Neural-network predictions for materials that may not exist (not first-principles results)

- CuBe4AlO6 (P63/mmc): ML-DFT-HSE06 predicted bandgap energy 4.40 eV
- YTeO3F (P21/m): ML-DFT-HSE06 predicted bandgap energy 4.67 eV
- C12H24MgO2 (P-1): ML-DFT-HSE06 predicted bandgap energy 4.83 eV
- Al6Cd4Te12Pb3S4 (R-3m): ML-DFT-HSE06 predicted bandgap energy 1.81 eV
- MgCoSnF6 (P312): ML-DFT-HSE06 predicted bandgap energy 4.62 eV
- Ge3S5F2 (I-4): ML-HSE06+D3 predicted bandgap energy 3.75 eV
- LiHO2Cl2 (Cmcm): ML-DFT-HSE06 predicted bandgap energy 4.19 eV
- CuCa2GaCr4O16 (P2/c): ML-DFT-HSE06 predicted bandgap energy 1.69 eV